The ML-estimated fundamental gap shown by Ga0.06In0.94Se is 1.57 eV. The ML-estimated fundamental gap shown by Cs2Mg3S4 is 4.15 eV.